glassy Si0.56Y0.28Hf0.16O1.86; ML-r2SCAN with HSE06's shift (remark: a learned potential made the glass; this method failed a lab check); predicted Tauc gap energy ET 6.23 eV
amorphous La39Te33Al18Ni10 oxide; ML-r2SCAN with HSE06's shift (remark: a learned potential made the glass; this method failed a lab check); predicted Tauc gap energy ET 3.91 eV
amorphous As11Te63S26; ML-r2SCAN with HSE06's shift (remark: a learned potential made the glass; this method failed a lab check); predicted Tauc gap energy ET 0.64 eV
glassy SiBaZrOxNy (Si:Ba:Zr = 63:27:10, O:N = 85:15); ML-r2SCAN with HSE06's shift (remark: a learned potential made the glass; this method failed a lab check); predicted Tauc gap energy ET 4.78 eV
glassy Hf0.66Sr0.27La0.07O1.695; ML-r2SCAN with HSE06's shift (remark: a learned potential made the glass; this method failed a lab check); predicted Tauc gap energy ET 5.51 eV
glassy SiAlYOxNy (Si:Al:Y = 69:25:6, O:N = 24:76); ML-r2SCAN with HSE06's shift (remark: a learned potential made the glass; this method failed a lab check); predicted Tauc gap energy ET 4.58 eV
glassy In0.15Sb0.29Te0.41Se0.15; ML-r2SCAN with HSE06's shift (remark: a learned potential made the glass; this method failed a lab check); predicted Tauc gap energy ET 0.77 eV
glassy B0.52Si0.32Zr0.16O1.74; ML-r2SCAN with HSE06's shift (remark: a learned potential made the glass; this method failed a lab check); predicted Tauc gap energy ET 6.07 eV